We used a machine-learned model to estimate what the named method would give for every value below; these are not calculations or measurements. Some random noise has been added.

The estimated HSE06 prediction for the E_bind (energy cost of separating the pair) for neutral pair from neutral constituents of the complex formed by a Li dopant on a Cd site and Au in an interstitial position (Li(Cd)–Au(i)) in cubic CdTe is 1.0 eV.
For a pair made of the fluorine self-interstitial and hydrogen at the fluorine position (F_i–H_F) in cubic CaF2 (Fm-3m, cubic), the pair binding energy (positive if bound) for neutral pair from neutral constituents at the estimated HSE06 level of theory is about 3.77 eV.
The estimated HSE06 prediction for the E<sub>bind</sub> for neutral pair from neutral constituents (energy cost of separating the pair) of the Ta interstitial adjacent to a Co-on-Sn substitution in cassiterite (SnO<sub>2</sub>) is 4.7 eV.
At the estimated HSE06 level, the binding energy (cost of moving the two defects far apart, all species neutral) for one phosphorus atom in place of a host Mo atom directly beside an added hydrogen atom on top of the layer in ML MoSe2 is 1.64 eV.
Within estimated HSE06, the binding energy (positive if they attract) (between neutral defects) for Bi on S's site next to interstitial Au in 2H-MoS2 (P63/mmc) comes to about 0.4 eV.
Estimated HSE06 association energy for neutral defects (positive if bound) for Si at the O position neighboring a Ru interstitial in C-type Sc₂O₃: 4.0 eV.
Checked the estimated HSE06 complex binding energy for neutral pair from neutral constituents (positive means attraction) for the (v_Si–Be_Zr) defect complex in zirconium silicate (I41/amd) and got 3.4 eV.
For ML MoTe2 containing a single sodium adatom and a single cobalt adatom as nearest neighbours, the estimated HSE06 pair stabilization energy (energy saved by combining two neutral defects into a neutral complex) is about 1.3 eV.
[estimated HSE06] The pair binding energy (isolated defects minus complex) for neutral defects for Cl on Sb's site next to interstitial Pt in zinc-blende GaSb (F-43m) is 1.3 eV.
